A machine-learned model estimated all of the following values to approximate the stated functional; they are not calculations or measurements. Some random noise has been added.

Result for a complex of the As-on-C substitution and an extra Zn atom between lattice sites at nearest-neighbour separation in 4H-SiC, surrogate HSE06 level, binding energy (cost of moving the two defects far apart, all species neutral): about 0.20 eV.
We report the surrogate HSE06 complex binding energy (sum of the two neutral formation energies minus that of the neutral pair) for the 1NN complex of Zn at a site normally held by Si with a single O vacancy in ZrSiO4 (I41/amd) as 6.3 eV.
In the surrogate HSE06 description of Cr at an interstitial site and Bi at a site normally held by Sb side by side in zinc-blende GaSb, the complex binding energy (sum of the two neutral formation energies minus that of the neutral pair) is 0.5 eV.
The surrogate HSE06 number for the association energy (energy released on pairing, with all species neutral) of the Cu_Y substitutional defect adjacent to the H-on-O substitution in Y2O3 (Ia-3) is about 1.5 eV.
With surrogate HSE06, the pairing energy (isolated neutral defects minus neutral pair, positive if bound) for the first-neighbour pair formed by the Na-on-Si substitution and an interstitial Ag atom in HfSiO4 (I41/amd) is about 7.63 eV.
We consider the first-neighbour pair formed by the H_O substitutional defect and an extra Li atom between lattice sites in rock-salt MgO, for which the surrogate HSE06 pair binding energy (neutral charge states, negative if unbound) is about 2.84 eV.
If you need the pair binding strength (energy by which the neutral pair lies below its separate neutral constituents) for a complex of a single Ti atom replacing Zn and one Cr atom in place of a host Zn atom at nearest-neighbour separation in ZnSe (F-43m), surrogate HSE06 gives about 1.0 eV.
The surrogate HSE06 data give the binding energy (neutral pair relative to its separate neutral parts, positive if bound) for Al at an interstitial site and substitutional Fe on the Hf site side by side in HfZrO4 as 6.47 eV.
Surrogate HSE06 neutral complex binding energy for the nearest-neighbour configuration of an adsorbed B atom and substitutional C on the Se site in monolayer MoSe2: 2.69 eV.
We report the surrogate HSE06 binding energy (energy released when two neutral defects form a neutral pair) for a defect pair in zinc-blende ZnSe with Sb on the Se sublattice next to the Sb_Se substitutional defect as 0.34 eV.
The surrogate HSE06 number for the pair dissociation energy (energy needed to split the neutral pair into isolated neutral defects) of the nearest-neighbour pair of Si substituting for O and Sc at an interstitial site in BeO is 3.2 eV.
We consider one Si atom in place of a host As atom and the Ag_Al substitutional defect side by side in zinc-blende AlAs, for which the surrogate HSE06 binding energy (drop in energy from two distant neutral defects to one neutral pair) is 0.39 eV.
Based on surrogate HSE06, the neutral complex binding energy for Cu2O (Pn-3m) with a vacancy left by a missing Cu atom sitting right next to interstitial Al is estimated at 3.49 eV.
For the Mn_i defect next to the In-on-Ti substitution in anatase TiO2, the surrogate HSE06 binding energy (separated minus paired, all defects neutral) is 2.86 eV.
The value we adopt for the surrogate HSE06 pairwise binding energy of the first-neighbour pair formed by an extra Na atom between lattice sites and the N interstitial in ZnS (remark: all defects neutral) is 2.8 eV.
The surrogate HSE06 functional places the association energy (energy released on pairing, with all species neutral) for the nearest-neighbour configuration of a single Nb interstitial and the Fe_i defect in wurtzite GaN at about 2.0 eV.
For the 1NN complex of a single Na interstitial with a single Al interstitial in rutile TiO2, the surrogate HSE06 binding energy (separated minus paired, all defects neutral) is 0.45 eV.
Using surrogate HSE06, we find that the pairwise binding energy for an added Pt atom on top of the layer in the first coordination shell of substitutional Cl on the S site in monolayer MoS2 (remark: all defects neutral) is 2.7 eV.
